monoclinic LuTh$_{3}$C$_{4}$ (space group Cm)
functional: ML-DFT-r2SCAN
formation enthalpy: -0.33 eV per atom

a-B$_{0.37}$C$_{0.51}$N$_{0.12}$ (2.160 g/cm3)
functional: ML-r2SCAN+rVV10
remark: a learned potential made the glass
formation energy: 0.13 eV per atom

tetragonal LaGa$_{3}$Ge$_{4}$O$_{12}$ (space group I4/mmm)
functional: ML-r2SCAN, quasi-harmonic to first order
mean linear thermal expansion coefficient at room temperature from r2SCAN: 4.5 10⁻⁶/K

orthorhombic AcY$_{3}$Se$_{3}$O$_{4}$ (space group Amm2)
functional: ML-r2SCANh
static relative permittivity: 20.8

rhombohedral Yb$_{3}$CrSi$_{12}$Sn$_{4}$ (space group R3m)
functional: ML-DFT-r2SCAN
remark: without LO-TO splitting
highest Γ-point phonon frequency: 432 cm⁻¹

monoclinic KSnPS$_{4}$ (space group P2$_{1}$), absolute temperature 300 K
functional: ML-r2SCAN+rVV10
isotope-pure lattice thermal conductivity (LTC): 0.49 W/mK

orthorhombic AgMgInSe$_{3}$ (space group C222)
functional: ML-DFT-r2SCAN
remark: without LO-TO splitting
highest Γ-point phonon frequency: 294 cm⁻¹

hexagonal YAu$_{8}$GeB$_{2}$ (space group P6/mmm)
functional: ML-DFT-r2SCAN
predicted band gap: 0.00 eV

orthorhombic Ca$_{4}$In$_{3}$Ge (space group Pmm2)
functional: ML-DFT-r2SCAN
predicted band gap: 0.00 eV

P2$_{1}$/c Sr$_{2}$B$_{2}$O$_{5}$(001)/P6$_{3}$/mmc YCuO$_{2}$(10$\bar{1}$0)
functional: ML-r2SCAN+rVV10
remark: this method failed a lab check
ideal work of separation: 1.02 J/m2

V(110) bonded to corundum-type In$_{2}$O$_{3}$(0001)
functional: ML-r2SCAN+rVV10
remark: this method failed a lab check
ideal work of separation: 3.09 J/m2

GdCoAl5 (space group P4/mmm), (113) surface
functional: ML-DFT-r2SCAN
specific surface energy: 1.60 J/m2